Values estimated by a neural network:

formula	symmetry	method	result
TcMoHf	Cmcm	ML-r2SCAN	spin polarisation of current -5 %
Zr2RuAl6	P-3m1	ML-r2SCAN	interband ε2 (0.5 eV) 64